# Properties predicted by machine learning for possibly hypothetical materials

[ML-DFT (r2SCAN)] tetragonal CoCuIrNb (No. 119): enthalpy of formation = -0.22 eV/atom
[ML-BEEF-vdW, on RPBE's structures] (10-2) monoclinic Ba2CaMg2 surface (No. 11): O adsorption energy (BEEF-vdW) = -2.69 eV
[ML-DFT (r2SCAN)] (010) orthorhombic Co3La2 surface (No. 64): adsorption energy of CH3 calculated with the r²SCAN functional = 0.17 eV
[ML-DFT (r2SCAN)] (10-1) triclinic AlIr2Sc6 surface (No. 1): workfunction = 3.26 eV
[ML-r²SCAN+rVV10 with HSE06 band edges] MoC(10-10)/CaMg2As2(0001) interface (remark: this method failed a lab check): Schottky barrier to the conduction band = 1.04 eV
[ML-r²SCAN+rVV10] monoclinic Co3FeSe4 (No. 8), neutral V_Se defect, Se-rich chemical potentials: ΔEf = 3.27 eV
[ML-DFT (r2SCAN)] (10-10) trigonal Co2Si surface (No. 164): workfunction = 4.73 eV
[ML-DFT (r2SCAN)] rhombohedral HI7Sr4 (No. 160): estimated band-gap energy = 4.13 eV